Rough figures, taken from calculations and perturbed at random.

Estimated transition level below conduction band (+2/+1) for the boron–fluorine complex (BBe–FO) in wurtzite BeO (remark: B_Be–F_O can rearrange into a lower defect) (approximate HSE06): 3.88 eV.
The short answer is that the approximate HSE06 metastable transition level below conduction band (+3/+2) for F on O's site next to N on O's site in alpha-quartz GeO2 (P3121) (remark: the host may rearrange around F_O–N_O(+3); F_O–N_O(+3) may not be converged) is about 4.5 eV.
The approximate HSE06 value of the binding energy (positive if they attract) (H_i(+1) + H_i(+1) → H_i–H_i(+2)) for the hydrogen–hydrogen complex (Hᵢ–Hᵢ) in InGaZnO₄ (P2/m, long-range-ordered alloy) is -0.3 eV.
The approximate r2SCAN+rVV10 with HSE06 band edges data give the hole barrier for monoclinic Al₂O₃(100) covered by tetragonal HfSiS(001) (remark: this method failed a lab check: a barrier's change between two metals on one substrate) as about 3.3 eV.
